Estimates, from a fitted model

Columns: ML-estimated Debye temperature [K]; ML-estimated formation enthalpy per atom [eV/at.]; ML-estimated average atomic volume [Å³ per atom]; ML-estimated Young's modulus [gigapascals]; ML-estimated bulk modulus K [GPa]
tetragonal ScCeOs₂ (P4/mmm) = 210 -0.34 19.05 117 140
cubic Nb₀.₃₃Ta₀.₆₇ (Im-3m) = 260 -0.05 18.03 153 190
La₀.₉₂Nd₀.₀₈ = 140 -0.05 37.1 37.7 28
BiHo₂ = 190 -0.80 28.2 83 63
SrCu₁₃ = 320 -0.03 13.50 119 110
Eu₃Al₁₂Co₄ = 390 -0.49 16.97 151 90
Zr₂As₃ = 350 -1.08 19.42 153 120
P₂S₃ = 230 -0.25 23.1 27.0 14
LaRu4Ge12 = 360 -0.35 17.29 174 130
Nb₅Sn₂Rh = 320 -0.31 18.03 200 180
Ba₂Ga₃Ag₃Te₈Se₄ = 170 -0.71 29.9 41.0 31
SnRu = 300 -0.19 18.12 177 140
Fe₀.₅₈Ni₀.₄₂As₂ = 430 -0.26 15.66 210 130
Mn₃RhSb = 300 -0.27 15.75 129 100
SmGeOs = 270 -0.60 19.60 154 120
cubic SrNi₂ (Fd-3m) = 250 -0.09 16.92 84 80
Pr₀.₉₈Sb₀.₇₂₉Bi₀.₀₈₁Te₁.₂₁ = 210 -1.34 30.2 80 60
LaPt2Sn2 (P4/nmm) = 190 -0.94 22.1 85 110
SrSb₂ = 200 -0.70 31.4 48.7 33
cubic AlCo₂I (Fm-3m) = 250 -0.29 17.06 84 71
Ni₀.₂₁Co₀.₇₉ = 450 -0.03 11.07 222 180
Fe₂N₆Tb₃ = 420 -1.09 12.53 213 160
tetragonal Na₃S₂ (P4₂/mnm) = 340 -1.15 22.6 39.6 31
CFe0.45Ni0.15O3Sr0.02Zn0.38 = 510 -1.63 9.77 124 120
BaInAu₂ = 150 -0.60 25.9 51 52
Nb0.1Zr0.9 = 220 -0.05 22.7 79 90
Ho(LaTe₂)₃ = 200 -1.72 32.5 66 54
VSeS = 260 -0.88 18.61 55 48
ScPd2Al (Fm-3m) = 280 -0.94 15.89 116 140
Tb0.1Ca0.9Zn2Ge2 = 320 -0.36 19.45 92 64
RhGeP = 440 -0.55 15.24 235 170
CeRuAl₁.₄Ga₀.₆ = 260 -0.68 19.01 116 100